# Approximate values from a learned model for possibly hypothetical materials (not simulated directly)

Calculations on C12H22O4 (space group P-1) with ML-r2SCAN+rVV10 yield an estimated VBM–CBM gap of 5.5 eV.
Calculations on the Rh₂Sb–InGaP₂ (001) interface with ML-r2SCAN with HSE06 band edges (remark: this method failed a lab check) yield a barrier height ΦBn of 0.9 eV.
Calculations on La7Cu3 (space group P63mc) with ML-DFT-r2SCAN yield a bulk resistivity at room temperature of 306 μΩ·cm.
Calculations on rhombohedral Zn₁₅Mg₁₁Cu₂Te₂₇ (space group R3m, No. 160) with ML-DFT-r2SCAN yield a modulus of rigidity (G) of 19 GPa.